## Li3YSi2O7 in P63
ML-r2SCAN results
modulus of elasticity in shear: 53 GPa

## orthorhombic Sr2OsSe2 in Pnma
ML-PBEsol results
modulus of elasticity in shear: 24.7 GPa

## Sr2GaMg7 in P4mm
ML-r2SCAN results
modulus of elasticity in shear: 17.5 GPa

## cubic Ni6CrO8 in Fm-3m
ML-r2SCAN+U+rVV10 results
modulus of elasticity in shear: 90 GPa